* MgSiN₂ (010)/Ni (111) interface: ML-r²SCAN+rVV10 with HSE06 band edges electron Schottky barrier 3.0 eV
* HfGePd₁₀Pt₁₂ (P2₁/m): ML-r²SCAN, from the Fermi surface average plasma frequency 3.6 eV